Calculated results with some random noise added

When a magnesium atom occupying a hafnium lattice site next to a tungsten atom occupying a hafnium lattice site in monoclinic hafnium dioxide (space group No. 14) is calculated with approximate DFT-HSE06, the binding energy (positive if they attract) (Mg_Hf(-2) + W_Hf(0) → Mg_Hf–W_Hf(-2)) is 0.62 eV. When a chlorine atom occupying an oxygen lattice site next to a hydrogen interstitial in alpha-aluminium oxide (space group No. 167) is calculated with approximate DFT-HSE06 (remark: a lower state of Cl_O–H_i(+3) may be missing), the binding energy (positive if they attract) (Cl_O(+1) + H_i(+1) + h⁺ → Cl_O–H_i(+3)) is 0.41 eV.